# Machine-learning estimates for real and hypothetical materials (not simulated directly)

ML-r²SCAN gives the Ti(Cl) alloy at 400 K a grain boundary segregation free energy of -0.43 eV.